Machine-learning estimates, not calculations

formula & theory & remark & ideal work of separation [J/m^2] \\
\hline
TaN-ended ε-TaN-structured TaN(112̄1) covered by Pd(111) & ML-r²SCAN+rVV10 & this method has passed no lab check, and failed one on pairs that react & 3.83 \\
CoSi(110) covered by Fe(110) & ML-r²SCAN+rVV10 & this method has passed no lab check, and failed one on pairs that react & 3.6 \\